1. orthorhombic TiAl2O5 (Cmcm), Tb-on-Ti substitution, at the defect's most favorable μ limit: ML-r²SCAN with HSE06 band edges (remark: further charges may be stable) defect formation energy at mid-gap 2.53 eV
2. olivine-type Ca2GeO4, H_i: an ML model of the study of a defect (r²SCAN, against HSE06's band edges) (remark: further charges may be stable) defect formation energy at mid-gap under the most favorable growth conditions 0.60 eV
3. trigonal HgSe (P3_221, no. 154), Li_Hg, in the growth that favours it most: ML-r²SCAN+rVV10 with HSE06 band edges (remark: further charges may be stable) defect formation energy at mid-gap 0.32 eV
4. triclinic Cu2Se3O6 (P-1, no. 2), Se_Cu, in the growth that favours it most: ML-r²SCAN with HSE06 band edges (remark: further charges may be stable) defect formation energy at mid-gap 1.51 eV
5. HfO2 (P21/c), V on Hf's site, in the growth that favours it most: ML-r²SCAN with HSE06 band edges (remark: further charges may be stable) defect formation energy at mid-gap 1.09 eV
6. Ca3In2Si3O12 garnet, Ca_In, in the growth that favours it most: ML-r²SCAN with HSE06 band edges (remark: further charges may be stable) defect formation energy at mid-gap 0.30 eV
7. rhombohedral HfSeS (R3m, no. 160), V_S, in the growth that favours it most: ML-r²SCAN+rVV10 with HSE06 band edges (remark: further charges may be stable) defect formation energy at mid-gap 1.28 eV
8. tetragonal AlIn3Ag4Se6S2 (I-42d, no. 122), V_In, in the growth that favours it most: ML-r²SCAN with HSE06 band edges (remark: further charges may be stable) defect formation energy at mid-gap 2.06 eV
9. Ga7BN8 (Cm), Ni on Ga's site: an ML model of the study of a defect (r²SCAN, against HSE06's band edges) (remark: further charges may be stable) defect formation energy at mid-gap under the most favorable growth conditions 2.77 eV
10. orthorhombic Cs5Nb2I4Cl9 (Immm, no. 71), Fe_i, in the growth that favours it most: ML-r²SCAN+rVV10 with HSE06 band edges (remark: further charges may be stable) defect formation energy at mid-gap 1.50 eV
11. monoclinic Cu2CdSnTe2S2 (C2, no. 5), Nb_Cd, in the growth that favours it most: ML-r²SCAN with HSE06 band edges (remark: further charges may be stable) defect formation energy at mid-gap 1.97 eV
12. Ba3Sc2P4 (C2/c), O on P's site, in the growth that favours it most: ML-r²SCAN with HSE06 band edges (remark: further charges may be stable) defect formation energy at mid-gap 0.80 eV
13. tetragonal Ca2Mg2GeSi (P4mm, no. 99), Mn_Mg, in the growth that favours it most: ML-r²SCAN with HSE06 band edges (remark: further charges may be stable) defect formation energy at mid-gap 0.28 eV
14. rhombohedral CaSnO3 (R-3, no. 148), H_i, in the growth that favours it most: ML-r²SCAN with HSE06 band edges (remark: further charges may be stable) defect formation energy at mid-gap 0.24 eV
15. orthorhombic TiO2 (Pbcn, no. 60), Mg_i: an ML model of the study of a defect (r²SCAN, against HSE06's band edges) (remark: further charges may be stable) defect formation energy at mid-gap under the most favorable growth conditions -1.14 eV
16. monoclinic Cs3PrSe3 (P2_1/m, no. 11), S_i, in the growth that favours it most: ML-r²SCAN+rVV10 with HSE06 band edges (remark: further charges may be stable) defect formation energy at mid-gap 0.86 eV
17. trigonal Nb3SI4Cl3 (P3m1, no. 156), H_i: an ML model of the study of a defect (r²SCAN+rVV10, against HSE06's band edges) (remark: further charges may be stable) defect formation energy at mid-gap under the most favorable growth conditions 1.42 eV
18. tetragonal Ga3AlP4 (I-42m, no. 121), N_P: an ML model of the study of a defect (r²SCAN, against HSE06's band edges) (remark: further charges may be stable) defect formation energy at mid-gap under the most favorable growth conditions 1.74 eV
19. monoclinic BaSrCSeO6 (P2_1/m, no. 11), K_Ba, in the growth that favours it most: ML-r²SCAN with HSE06 band edges (remark: further charges may be stable) defect formation energy at mid-gap -0.58 eV
20. orthorhombic Fr8Sr2Cd5Te17 (Cmc2_1, no. 36), Co_Te, in the growth that favours it most: ML-r²SCAN+rVV10 with HSE06 band edges (remark: further charges may be stable) defect formation energy at mid-gap 2.66 eV
21. tetragonal SnO2 (P4_2/mnm, no. 136), H_i, in the growth that favours it most: ML-r²SCAN with HSE06 band edges (remark: further charges may be stable) defect formation energy at mid-gap -0.50 eV
22. monoclinic BiB3O6 (P2_1/c, no. 14), Sn_Bi, in the growth that favours it most: ML-r²SCAN with HSE06 band edges (remark: further charges may be stable) defect formation energy at mid-gap 1.14 eV
23. NiZn7O8 (P3m1), interstitial O, in the growth that favours it most: ML-r²SCAN with HSE06 band edges (remark: further charges may be stable) defect formation energy at mid-gap 2.56 eV
24. rhombohedral CuGeAsS (R3m, no. 160), Cu_Ge, in the growth that favours it most: ML-r²SCAN with HSE06 band edges (remark: further charges may be stable) defect formation energy at mid-gap 1.36 eV